Estimates for ideal, clean interfaces

According to estimated r2SCAN+rVV10, RuAl(110) on a Si-ended FeSi-structured CoSi(111) substrate (remark: this method has passed no lab check, and failed one on pairs that react) has a work of separation of 4 J/m².

According to estimated r2SCAN+rVV10, Pm-3m Ti3AlC(100) on R-3m HgIn(01-12) has a work of separation of 2.1 J/m².

At the estimated r2SCAN+rVV10 level, ZrW2(100) grown on LaCu2(10-11) shows a work of separation of 3.4 J/m².

According to estimated r2SCAN+rVV10, CoSn2(110) grown on YB2(10-11) has a work of separation of 1.9 J/m².